Estimates from a network trained on simulations for possibly hypothetical materials (not calculations)

With ML-r2SCAN+rVV10 with HSE06 band edges, we obtain for Pca21 CoAsS(010) on R-3m SrUO4(01-12), fit 3 a band offset VBM(CoAsS) − VBM(SrUO$_4$) of 1.74 eV.

Calculations on KCuO$_2$(010) on top of BiNbO$_4$(010) with ML-r2SCAN+rVV10 with HSE06 band edges yield a band offset VBM(KCuO$_2$) − VBM(BiNbO$_4$) of -0.21 eV.

Calculations on MgBe$_2$N$_2$(10-11) on top of GaSe(0001) (P6$_3$/mmc) with ML-r2SCAN+rVV10 with HSE06 band edges yield a band offset VBM(MgBe$_2$N$_2$) − VBM(GaSe) of 0.65 eV.

With ML-r2SCAN+rVV10 with HSE06 band edges, we obtain for hexagonal MoS$_2$(0001) on top of cubic SrZrO$_3$(110) a band offset VBM(MoS$_2$) − VBM(SrZrO$_3$) of 1.37 eV.